Properties predicted by machine learning for materials that may not exist (not calculations)

ML-r²SCAN+rVV10 run on Bi2Mg8Te5(0001) surface (P3m1), from the bulk band edges finished: valence band maximum below the vacuum level = 4.52 eV
ML-r²SCAN+rVV10 run on Cu(OCN)2(001) surface (P-1), from the bulk band edges finished: valence band maximum below the vacuum level = 6.95 eV